Estimates, from a fitted model

Columns: ML-estimated enthalpy of formation ΔH_f [eV atom⁻¹]; ML-estimated atomic volume [Å³]; ML-estimated bulk modulus B [GPa]
BiO0.46Se0.54I: -0.65 29 29.7
Cu5As2O10: -1.11 11.9 68
Co2.3Fe0.7Sn2S2 (space group R-3m): -0.38 15.7 113
PdNiTi2: -0.43 14.7 145
MgGeO2: -2.19 13.6 74
Ti6CoSe13: -1.13 21 46.6
H1.88Y0.95Yb0.05: -0.77 12.0 79
PtK2F4: -2.32 17.7 28.0